Approximate values: calculated results with some random noise added.

If approximate dielectric-dependent hybrid+SOC is used for PbHfO3/La0.5Y0.5InO3 on La0.5Y0.5InO3(001), the resulting Ev(PbHfO₃) - Ev(La₀.₅Y₀.₅InO₃) is about 0.6 eV.
Approximate hybrid DFT (HSE06) pair binding energy for Hf_Al⁺ + V_O²⁺ -> (Hf_Al–V_O)³⁺ (energy released on pairing) for Hf on Al's site next to a vacancy of O in θ-Al2O3 (C2/m) (remark: Hf_Al–v_O(+3) has rearranged away from the named sites): about -0.89 eV.
Property: migration energy along [0 0 1]; system: migration of the Cl interstitial in disilicon dinitride oxide (Si₂N₂O) (Cmc2₁, No. 36, orthorhombic, charge state -1); approximate DFT (r2SCAN) value: about 0.71 eV.
When wide sample 3 of the contact of amorphous Ti₀.₅₀Si₀.₅₀ on silicon with Si replaced by S at plane 2, site 1 (4 Si neighbours) is treated with approximate r2SCAN (VASP, relaxed), the change in n-type Schottky barrier height is -0.13 eV.
Approximate r2SCAN+rVV10 with HSE06 band edges puts the Ev(SnS₂) - Ev(MgBr₂) for a MgBr₂/SnS₂ heterobilayer (remark: this method failed a lab check: barrier for holes) at 0.3 eV.
For reference, the approximate hybrid DFT (HSE06) pair binding energy for neutral pair from neutral constituents (energy released on pairing) for a complex of Al on a lattice site and N on a lattice site in diamond cubic silicon is 1.73 eV.
Entry for selenium occupying Ge or Si lattice sites at the interface of Si₀.₇₅Ge₀.₂₅ on (001)-oriented silicon (2D concentration of 1.69×10¹⁴ atoms per cm²) (remark: the alloy is an ordered stand-in): approximate DFT (r2SCAN) transfer energy from bulk Si to bulk Si₀.₇₅Ge₀.₂₅ = about -0.07 eV.
At the approximate DFT (r2SCAN) level, the Gibbs free energy of grain boundary segregation for Cl in Rh at 650 K is about -1.38 eV.
Within approximate r2SCAN+rVV10 with HSE06 band edges, the Ec(SiC) - Ec(CoSb₃) for SiC(110) (F4̄3m) on CoSb₃(110) (Im3̄) comes to about -0.5 eV.
The short answer is that the approximate r2SCAN+rVV10 with HSE06 band edges n-type Schottky barrier height for Au(111) on LiNbO3(11−20) (lithium niobate structure) is 1.28 eV.
When Pb in place of Ge or Si at the interface of Ge on Si(111) (1.95×10¹⁴ per cm²) is treated with approximate DFT (r2SCAN), the substitutional dopant energy in the sixth silicon atomic layer from the interface, referenced to the primary interface site is 0.07 eV.
